Estimated by a model fitted to DFT

The Fe_Zr-La_Hf complex in HfZrO4 in Pc (an ordered alloy) was studied in ML-predicted HSE06, where its stabilization energy of the pair in Fe_Zr(-1) + La_Hf(-1) → Fe_Zr–La_Hf(-2) equals 0.07 eV. Within estimated HSE06, the O monovacancy immediately neighbouring Cu substituting for Zr in monoclinic ZrO2 in P21/c is found to have a pair binding energy for a Fermi level at the conduction band's bottom of 1 eV. Br on O's site next to interstitial F in monoclinic HfO2 in P21/c was studied in ML-predicted HSE06 (remark: shallow levels aren't counted), where its thermodynamic +2/0 level above the valence band equals 1.42 eV. Fe on Si's site next to Te on Si's site in c-Si was studied in ML-estimated HSE06, where its complex binding energy with E_F at the valence band's top equals 0.31 eV. Within estimated r2SCAN, Cr migration by the interstitial mechanism in BN in P63/mmc (hexagonal, charge 0) is found to have a long-range migration barrier of 0.23 eV. Within ML-HSE06, a nearest-neighbor pair of a Ni interstitial and a Ge_In substitution in bixbyite In2O3 in Ia-3 (remark: shallow levels aren't counted) is found to have a transition level above valence band (+3/+2) of 1.73 eV. Within ML-r2SCAN, W on Si moving with a neighbouring V_Si in NiSi2 (fluorite-type) is found to have a migration barrier of 2.2 eV. Sc substituting for Si directly beside the Ag_Si substitutional defect in 4H-SiC was studied in ML-HSE06 (remark: shallow levels aren't counted), where its ε(0/-1) measured down from the conduction band edge equals 2.46 eV. Interstitial Fe as a nearest neighbour of C occupying one Ga site in wurtzite GaN was studied in estimated HSE06, where its neutral binding energy equals 1.57 eV. Within ML-estimated HSE06, the nearest-neighbour configuration of P occupying one Si site and interstitial H in alpha-quartz SiO2 in P3221 is found to have a complex binding energy, P_Si(-1) + H_i(-1) → P_Si–H_i(-2) of 0.09 eV. The S_N substitutional defect in the first coordination shell of an interstitial F atom in orthorhombic Si2N2O was studied in estimated HSE06, where its neutral binding energy equals 5.75 eV. Within ML-HSE06, Sn on Ti's site next to Te on O's site in rutile TiO2 is found to have a stabilization energy of the pair in Sn_Ti(0) + Te_O(+6) → Sn_Ti–Te_O(+6) of 0.01 eV.